These calculated values have been blurred a little, so none is exact

Sc occupying one Ga site and one S atom in place of a host N atom on neighbouring sites in wurtzite GaN was studied in approximate HSE06, where its Fermi-level-dependent binding energy at the valence band's top equals 0.32 eV.